Estimates for ideal, clean interfaces

ML-r2SCAN+rVV10 run on Ti5Al2C3(0001) (R-3m) covered by Zr5Ge3(0001) (P6_3/mcm) finished: interface separation energy = 3.7 J/m2
ML-r2SCAN+rVV10 run on magnesium germanium phosphide (110) (I-42d) covered by diniobium carbide (100) (Pnma) (remark: this method failed a lab check: work of separation) finished: interface separation energy = 2.6 J/m2
ML-r2SCAN+rVV10 run on Pbam Bi2Al4O9(010) on Fm-3m PbTe(110) finished: interface separation energy = 0.4 J/m2
ML-r2SCAN+rVV10 run on thorium(111) (Fm-3m) covered by PtTe(0001) (R-3m) finished: interface separation energy = 1.9 J/m2